Machine-learning estimates for real and hypothetical materials.

[ML-r2SCAN+rVV10, quasi-harmonic to first order] monoclinic SiTeS [No. 14]: αV/3 at 300 K (r2SCAN) = 18.3 ×10⁻⁶ K⁻¹
[ML-r2SCAN+U] monoclinic Cu3(AsO4)2·H2O [No. 15]: predicted Eg = 2.17 eV
[ML-r2SCAN] tetragonal BaMg9Ga5Sn (103) [No. 107]: surface energy γ = 0.73 J/m²
[ML-r2SCAN+rVV10] monolayer HfS2 on Al(110): unrelaxed work of adhesion = 0.73 J/m²
[ML-HSE06 + SOC] Cd0.5Mg0.5S0.5Se0.5/GaAs1−xPx (x = 0.5625) (substrate: GaAs(110)) (remark: this method failed a lab check): hole barrier from the first layer into the second layer = -1.25 eV
[ML-r2SCAN+rVV10] amorphous Ta69Mg31 oxide (remark: a learned potential made the glass): modulus of elasticity in tension = 102 GPa
[ML-HSE06] trigonal CuPt2Se3 [No. 164]: predicted Eg = 0.17 eV
[ML-r2SCAN] tetragonal Ba2GeO4 [No. 91], neutral Va(O), O-rich regime: formation energy E_f = 4.17 eV
[ML-r2SCAN+rVV10] bilayer HfPSe3 (remark: this method failed a lab check): work of separation = 0.281 J/m²
[an ML model of a learned potential] amorphous Si46Se33Te21: mass density ρm = 3.50 g cm⁻³
[ML-r2SCAN+rVV10] monoclinic ZnSiAsSb [No. 9]: enthalpy of formation = -0.11 eV atom⁻¹
[ML-DD-r2SCANH with spin-orbit coupling] orthorhombic PbCuCrS3 [No. 62]: predicted Eg = 1.08 eV
[ML-r2SCAN+rVV10] amorphous Mg67Al19Zr14 oxide (remark: a learned potential made the glass): modulus of elasticity in tension = 131 GPa
[ML-r2SCAN+rVV10] monoclinic C14H4N4O2S2 [No. 14]: CBM effective mass = 4.2 m_e
[ML-r2SCAN] orthorhombic HoRhMg [No. 74], neutral Va(Mg), Mg-rich regime: formation energy E_f = 1.69 eV
[ML-r2SCAN] Sr4Zr4Pt11 [P21/c]: predicted Eg = 0.00 eV
[ML-PBEsol+U] Bi2FeO5 [Cmc21]: static dielectric constant ε0 = 35.5
[ML-r2SCAN+rVV10] Bi(0001) on Si3N4(0001) (β-silicon nitride structure) (remark: this method failed a lab check): work of separation = 0.41 J/m²
[ML-r2SCAN] cubic RhAsO [No. 198], at a temperature of 300 K: lattice thermal conductivity κl in the absence of isotopic disorder = 35 W/(m·K)
[ML-r2SCAN] Ag4Te2S [C2/m]: shear modulus μ = 10.8 GPa
[ML-r2SCAN+rVV10] amorphous Al2O3-ZrO2-MgO (molar ratio 32.5:38.4:29.1) (remark: a learned potential made the glass): modulus of elasticity in tension = 138 GPa
[ML-r2SCAN] orthorhombic LiLa2CuTeS [No. 62] (remark: without LO-TO splitting): highest Γ-point phonon frequency = 356 cm-1
[ML-PBEsol] cubic Ba8V2Ag9AuSe2 [No. 215]: enthalpy of formation = -0.35 eV atom⁻¹
[ML-r2SCAN] tetragonal CuGa2AsTe2 [No. 119]: lattice contribution to the thermal conductivity at 300 K (directional average, single isotope per element, r2SCAN + BTE) = 13.5 W/(m·K)
[ML-r2SCAN+rVV10] amorphous Te53As25Ge22 (remark: a learned potential made the glass): energy of formation = 0.08 eV atom⁻¹
[ML-r2SCAN+U] monoclinic ScAl2I6F3 (100) [No. 4]: surface energy γ = 0.04 J/m²
[ML-r2SCAN on a learned potential's paths] tetragonal PrHfGa3 [No. 107], migration of the Ga vacancy, path: the easiest: migration barrier = 0.49 eV
[ML-r2SCAN] cubic AgCu3TiTe4 [No. 215]: K0 = 47.0 GPa
[ML-r2SCAN] Hf3ZnO [Cmcm]: bulk resistivity at room temperature = 45.6 μΩ cm
[ML-HSE06 + SOC] GaSb/InxGa1−xSb (x = 0.0625) (substrate: InP(001)) (remark: this method failed a lab check): electron barrier from the first layer into the second layer = -0.07 eV
[ML-r2SCAN+U] monoclinic Na7Co2O6 (110) [No. 9]: surface energy γ = 0.53 J/m²
[ML-HSE06 + SOC] GaAs1−xPx (x = 0.125)/In0.5625Al0.4375As0.125P0.875 (substrate: GaAs(110)) (remark: this method failed a lab check): hole barrier from the first layer into the second layer = 0.50 eV